Machine-learning estimates, not calculations

platinum silicide (100)/TmTl(111) / surrogate r²SCAN+rVV10 / work of interfacial separation 2.92 J m-2
potassium iodide (110)/barium orthovanadate (0001) / surrogate r²SCAN+rVV10 / work of interfacial separation 0.39 J m-2
FeNi(100)/calcium molybdate (001) / surrogate r²SCAN+rVV10 (remark: this method failed a lab check: work of separation) / work of interfacial separation 1.48 J m-2
sodium(110)/zinc tin phosphide (101) / surrogate r²SCAN+rVV10 (remark: this method failed a lab check: work of separation) / work of interfacial separation 1.33 J m-2
titanium(0001)/barium triselenide (100) / surrogate r²SCAN+rVV10 (remark: this method failed a lab check: work of separation) / work of interfacial separation 3.94 J m-2
dysprosium dihydride (111)/erbium(0001) / surrogate r²SCAN+rVV10 / work of interfacial separation 2.13 J m-2
C2/m Hf2Te(001) on C2/c SrGa4O7(110) / surrogate r²SCAN+rVV10 (remark: this method failed a lab check: work of separation) / work of interfacial separation 1.54 J m-2
Hf₅Te₄(100)/copper(111) / surrogate r²SCAN+rVV10 / work of interfacial separation 1.1 J m-2
AgMg(110)/sodium fluoride (110) / surrogate r²SCAN+rVV10 (remark: this method failed a lab check: a work of adhesion's change between two substrates) / work of separation (WoS) 0.75 J m-2
actinium dihydride (111)/Ti₃AlC(100) / surrogate r²SCAN+rVV10 / work of interfacial separation 1.76 J m-2
palladium(001)/baddeleyite-type zirconia(111) / surrogate r²SCAN+rVV10 (remark: this method failed a lab check: a work of adhesion's change between two substrates) / work of separation (WoS) 1.27 J m-2
molybdenum monocarbide (112̄0)/yttrium scandate (100) / surrogate r²SCAN+rVV10 (remark: this method failed a lab check: work of separation) / work of interfacial separation 1.58 J m-2
Pnma PtSi(011) on P-3m1 SiTe2(10-10) / surrogate r²SCAN+rVV10 / work of interfacial separation 1.16 J m-2
zirconium monogermanide (001)/c-BN(110) / surrogate r²SCAN+rVV10 (remark: this method failed a lab check: work of separation) / work of interfacial separation 1.32 J m-2
tin(100)/S-terminated Ti₂SC(0001) / surrogate r²SCAN+rVV10 (remark: this method has passed no lab check, and failed one on pairs that react) / work of separation (WoS) 1.09 J m-2
P6/mmm YCu5(0001) on Im-3m Cr(100) / surrogate r²SCAN+rVV10 / work of interfacial separation 2.81 J m-2
P-3m1 ZrSe2(0001) on P21/c LaVO4(010) / surrogate r²SCAN+rVV10 / work of interfacial separation 0.26 J m-2
LiRhO₂(101̄4)/CaIn₂P₂(0001) / surrogate r²SCAN+rVV10 / work of interfacial separation 1.76 J m-2
fcc cobalt(100)/tungsten monoboride (112) / surrogate r²SCAN+rVV10 / work of interfacial separation 4.82 J m-2
lead bromide (001)/cubic zirconia(111) / surrogate r²SCAN+rVV10 / work of interfacial separation 0.39 J m-2
F-43m InAs(100) on Fm-3m RbF(100) / surrogate r²SCAN+rVV10 / work of interfacial separation 0.37 J m-2
Sb₂Te(0001)/tin disulfide (0001) / surrogate r²SCAN+rVV10 (remark: this method failed a lab check: work of separation) / work of interfacial separation 0.27 J m-2
Ta₃B₂(100)/niobium carbide (100) / surrogate r²SCAN+rVV10 / work of interfacial separation 4.47 J m-2
P-3m1 CaCd2P2(0001) on P-3m1 Ac2O3(0001) / surrogate r²SCAN+rVV10 / work of interfacial separation 1.24 J m-2